{"formula": "glassy Y-Zr-Hf-O (cation ratio Y:Zr:Hf = 41:36:23)", "xc": "ML-r²SCAN", "remark": "a learned potential made the glass", "DC dielectric constant": 21.0}